Estimated by a model fitted to DFT

At the ML-estimated r²SCAN+rVV10 level, the YIr2(110) [Fd-3m]/La2Hf2O7(110) [Fd-3m] interface (remark: this method failed a lab check: work of separation) shows a work of separation of 1.25 J/m². According to ML-estimated r²SCAN+rVV10, the OsSi(110) [P2_13]/RbHgF3(110) [Pm-3m] interface has a work of separation of 2.25 J/m². According to ML-estimated r²SCAN+rVV10, the V3B2(110) [P4/mbm]/LaSeF(10-12) [P6_3/mmc] interface (remark: this method failed a lab check: work of separation) has a work of separation of 2.07 J/m². According to ML-estimated r²SCAN+rVV10, P21/m Ir4Si5(10-1) on C2/m NbTe2(20-1) has a work of separation of 1.08 J/m². According to ML-estimated r²SCAN+rVV10, P63/mmc Mg(0001) on Pbcn FeAl3Si2(110) has a work of separation of 1.66 J/m². According to ML-estimated r²SCAN+rVV10, P4/nmm TaMoN(001) on Pn-3m SiC2N4(100) (remark: this method failed a lab check: work of separation) has a work of separation of 1.3 J/m². At the ML-estimated r²SCAN+rVV10 level, the V8N(110) [P4_2/mnm]/NbSe2(0001) [P6_3/mmc] interface shows a work of separation of 2.73 J/m². At the ML-estimated r²SCAN+rVV10 level, the Ba2MgWO6(110) [Fm-3m]/TiNiSn(110) [F-43m] interface shows a work of separation of 1.58 J/m². According to ML-estimated r²SCAN+rVV10, the AlF3(01−12)–Tl(0001) interface (remark: this method failed a lab check: a work of adhesion's change between two substrates) has a work of separation of 0.31 J/m². At the ML-estimated r²SCAN+rVV10 level, the LiPb(10-11) [R-3m]/CaF2(110) [Fm-3m] interface (remark: this method failed a lab check: work of separation) shows a work of separation of 0.87 J/m². According to ML-estimated r²SCAN+rVV10, the V2C(110) [Pbcn]/GaGeTe(0001) [R-3m] interface (remark: this method failed a lab check: work of separation) has a work of separation of 2.26 J/m². According to ML-estimated r²SCAN+rVV10, I4/mcm RbN3(001) on Fm-3m MgO(100) has a work of separation of 0.42 J/m².